crystal; method; valence band lineup (film measured from the substrate) [eV]
CaO(100)/ZnTiO3(0001) interface; ML-r2SCAN+rVV10 with HSE06 band edges; 1.24
CaCN2(11-20)/InP(110) interface; ML-r2SCAN+rVV10 with HSE06 band edges; -1.28
I41/amd CaCrO4(100) on Pnma BaI2(001); ML-r2SCAN+rVV10 with HSE06 band edges; -2.61
SnSe(100) [Pnma]/La2Pd2O5(100) interface, lattice match 2; ML-r2SCAN+rVV10 with HSE06 band edges; 1.78
Li2S(111)/As2Te3(100) interface; ML-r2SCAN+rVV10 with HSE06 band edges; -0.58
SrHBr(001)/Ba2TiSi2O8(100) interface; ML-r2SCAN+rVV10 with HSE06 band edges; 1.78
Fd-3m MgRh2O4(100) on F-43m AlAs(110); ML-r2SCAN+rVV10 with HSE06 band edges; -0.73
CaMoO4(001)/Ge(100) interface; ML-r2SCAN+rVV10 with HSE06 band edges; -4.53
P42/mnm TiO2(110) on Fm-3m PbTe(110); ML-r2SCAN+rVV10 with HSE06 band edges; -2.95
TiO2(112) [I4_1/amd]/Al4CO4(110) interface; ML-r2SCAN+rVV10 with HSE06 band edges; -1.29
Fm-3m NaCl(100) on Fm-3m Mg2Sn(110); ML-r2SCAN+rVV10 with HSE06 band edges; -5.41
YTaO4(001)/Ca4As2O(001) interface; ML-r2SCAN+rVV10 with HSE06 band edges; -4.09
SrCu2O2(100)/InGaSb2(001) [zincblende (100)] interface; ML-r2SCAN+rVV10 with HSE06 band edges; -1.47
Cs2HgO2(101)/Bi2O2Se(112) interface, lattice match 3; ML-r2SCAN+rVV10 with HSE06 band edges; -1.01
Cu2CdGeSe4(103)/TiO2(110) [P4_2/mnm] interface; ML-r2SCAN+rVV10 with HSE06 band edges; 2.57
PtO2(010)/SrSnO3(001) interface; ML-r2SCAN+rVV10 with HSE06 band edges; 1.60
cubic BN(110)/SbI3(10-11) interface; ML-r2SCAN+rVV10 with HSE06 band edges; -1.54
CdTe(110)/La2Zr2O7(110) interface; ML-r2SCAN+rVV10 with HSE06 band edges; 2.06
MgO(100)/CaF2(111) interface; ML-r2SCAN+rVV10 with HSE06 band edges; 3.53
Rb2TeCl6(110)/HfSe3(001) interface; ML-r2SCAN+rVV10 with HSE06 band edges; -1.23
Zn2V2O7(110)/hexagonal CdS(11-20) interface; ML-r2SCAN+rVV10 with HSE06 band edges; -1.54
LaOBr(001)/CuGaS2(110) interface; ML-r2SCAN+rVV10 with HSE06 band edges; -1.84
R-3m MgCN2(01-12) on P21/m V2O5(001); ML-r2SCAN+rVV10 with HSE06 band edges; 2.22
BaNiF6(11-20)/cubic CdSe(100) interface; ML-r2SCAN+rVV10 with HSE06 band edges; -3.33
Cmc21 Zn2PN3(100) on R3m FeBrO3(11-20); ML-r2SCAN+rVV10 with HSE06 band edges; 1.19
P3121 GeO2(10-10) on I4/mmm XeF2(110); ML-r2SCAN+rVV10 with HSE06 band edges; -1.23
tetragonal GeO2(110)/BaMoO4(001) interface; ML-r2SCAN+rVV10 with HSE06 band edges; 0.23
F-43m ZnS(110) on I-42m Zr3GeO8(001); ML-r2SCAN+rVV10 with HSE06 band edges; 2.32
hexagonal BN(0001)/RbLuSe2(0001) interface; ML-r2SCAN+rVV10 with HSE06 band edges; -4.89
SrNb2O6(011)/Ca2ZnN2(001) interface; ML-r2SCAN+rVV10 with HSE06 band edges; -3.45
CsPbF3(110)/SrBiO3(010) interface; ML-r2SCAN+rVV10 with HSE06 band edges; -0.11
ZnTe(100)/NiO(100) interface; ML-r2SCAN+rVV10 with HSE06 band edges; 1.55